Estimates from a network trained on simulations for known or invented materials (not simulated directly).

formula	functional	remark	low-frequency dielectric constant
non-crystalline Si₃₅As₄₄Te₂₁	ML-r2SCAN	a learned potential made the glass	13.3
non-crystalline Si₃₄Te₄₉Se₁₇	ML-r2SCAN	a learned potential made the glass	9.0
amorphous Ta85Ti15 oxide	ML-r2SCAN	a learned potential made the glass	20.4
amorphous N72Zr28 oxide	ML-r2SCAN	a learned potential made the glass	10.2